At the ML-r2SCAN level, NiRh$_{2}$Sb$_{3}$ (space group P6$_{3}$/mmc, No. 194) shows a phonon-limited resistivity at 300 K of 23.1 μΩ cm.
At the ML-r2SCAN level, Zr3In on Si(001), with segregated Ca shows an interface energy of -0.31 J/m².
According to ML-r2SCAN, Eu2CaH8 (space group Immm) has a mean electron effective mass of 3.1 m_e.
According to ML-RPBE, CaCo$_{2}$Ga$_{5}$ (110) (space group Immm, No. 71) has an adsorption energy of N by RPBE of -0.06 eV.
At the ML-r2SCAN+rVV10 level, P-3m1 Ti2O(10-10) on I-42d CuGaSe2(110) (remark: this method failed a lab check) shows a work of separation of 2.81 J/m².
According to ML-r2SCAN+rVV10, RbMgCl$_{3}$ (space group P6$_{3}$/mmc, No. 194) has a formation energy of -2.30 eV/atom.
At the ML-r2SCAN level, Ta$_{6}$Mo$_{2}$FeBe$_{3}$ (01$\bar{1}$3) (space group P$\bar{3}$m1, No. 164) shows a work function of 4.52 eV.
At the ML-HSE06 level, amorphous SiYO$_{x}$ (Si:Y = 87:13) (remark: a learned potential made the glass) shows a predicted gap with tail states of 6.09 eV.
According to ML-r2SCAN+rVV10, Fr$_{2}$SeBr$_{4}$I$_{2}$ (space group I4/mmm, No. 139) has a hole mass of 1.19 m_e.
According to ML-r2SCAN, LaHo$_{3}$S$_{6}$ (30$\bar{1}$) (space group P2$_{1}$/m, No. 11) (from the bulk band edges) (remark: 4f levels left out) has an ionization energy of 6.38 eV.
According to ML-RPBE, ScZr (100) (space group C2/m, No. 12) has an adsorption energy of H by RPBE of -0.87 eV.
According to ML-r2SCAN with HSE06 band edges, V2C on ZnTe(110) (remark: this method failed a lab check) has an electron barrier of 0.87 eV.
According to ML-r2SCAN+rVV10 with HSE06 band edges, a N atom occupying a Se lattice site in Cd$_{2}$ZnSe$_{3}$ (space group Imm2, No. 44) (remark: further charges may be stable) has a transition level above valence band (0/-1) of 0.09 eV.
At the ML-r2SCAN level, amorphous BMgO$_{x}$ (B:Mg = 93:7) (remark: a learned potential made the glass) shows a static dielectric constant of 3.93.
At the ML-r2SCAN+rVV10 level, amorphous Ti73Al15Ge12 oxide (remark: a learned potential made the glass) shows a density of 3.88 g/cm³.
At the ML-HSE06 level, Cs$_{2}$MgS$_{2}$ (space group P6$_{3}$/m, No. 176) shows a predicted band gap of 3.50 eV.
At the ML-r2SCAN level, Ba3Ga2N4 (space group Pnna) shows a bulk modulus of 78 GPa.
At the ML-r2SCAN with HSE06's shift level, amorphous YHfO$_{x}$ (Y:Hf = 85:15) (remark: a learned potential made the glass; this method failed a lab check) shows a predicted Tauc gap of 5.31 eV.
At the ML-r2SCAN level, Hf$_{9}$SiSbN$_{10}$ (space group Fm$\bar{3}$m, No. 225) shows a mean linear thermal expansion at 300 K of 8.1 ppm/K.
According to ML-HSE06, a Ca2UMoO6(12-32) slab (space group R3) (from the bulk band edges) has an ionization energy of 4.12 eV.
At the ML-r2SCAN level, Sc$_{2}$AgSi$_{2}$ (201) (space group P4/mbm, No. 127) shows a surface energy of 1.34 J/m2.
According to ML-r2SCAN, a HfPt$_{3}$/SiGe(001) stack has an interface energy of 0.73 J/m².
At the ML-r2SCAN level, In$_{7}$Zr$_{10}$N$_{15}$ (space group P$\bar{3}$m1, No. 164) shows a plasma frequency of 3.39 eV.
According to ML-r2SCAN+rVV10 with HSE06 band edges, monolayer GaS on Re(0001) (remark: this method failed a lab check) has an electron barrier of 0.67 eV.
According to ML-r2SCAN, Sc6InN4 (space group I4/mmm) has a phonon-limited resistivity at 300 K of 22.5 μΩ cm.
At the ML-r2SCAN level, AgAl$_{4}$O$_{5}$(OH)$_{3}$ (space group Pm, No. 6) shows a static dielectric constant of 11.1.
According to ML-r2SCAN+rVV10, C17H13F4NOS (space group P-1) has a hole mass of 11.2 m_e.
At the ML-r2SCAN with HSE06 band edges level, a Ti$_{2}$Cu$_{3}$/ZnO(000$\bar{1}$) stack (remark: this method failed a lab check) shows an electron barrier of 0.11 eV.
According to ML-r2SCAN, LaAgHgTeS$_{4}$ (space group Pnma, No. 62) has a shear modulus of 15.4 GPa.
According to ML-r2SCAN+U, Na$_{2}$NiHfO$_{4}$ (space group P2/c, No. 13) has a bulk modulus of 117 GPa.
According to ML-r2SCAN, YZn12 on Ga2AsSb(001) has an interface energy of 0.60 J/m².
At the ML-r2SCAN and r2SCAN+rVV10 level, AgHoTe2 (space group R-3m) shows a static dielectric constant of 20.0.